{"formula": "bilayer ScNH3F3", "xc": "ML-r²SCAN+rVV10", "remark": "this method failed a lab check", "work of adhesion (Wad) [J/m2]": 0.500}
{"formula": "Nb2PTe2 (2L)", "xc": "ML-r²SCAN+rVV10", "remark": "this method failed a lab check", "work of adhesion (Wad) [J/m2]": 0.386}
{"formula": "La2AgI2 (2L)", "xc": "ML-r²SCAN+rVV10", "remark": "this method failed a lab check", "work of adhesion (Wad) [J/m2]": 0.234}
{"formula": "bilayer InSeI", "xc": "ML-r²SCAN+rVV10", "remark": "this method failed a lab check", "work of adhesion (Wad) [J/m2]": 0.205}